Surrogate-model predictions

Q: What does ML-estimated r2SCAN+rVV10 give for R-3m NaHF2(01-12) on Fm-3m NaF(100)?
A: The interface separation energy is 0.41 J/m2.